amorphous S37Ge7Se56 by ML-r2SCAN+rVV10 (remark: a learned potential made the glass) -> density 3.42 g/cm^3
ordered ZnSe$_{0.25}$Te$_{0.75}$ (Pmm2, orthorhombic) by ML-r2SCAN+rVV10 -> predicted E$_{gap}$ 1.49 eV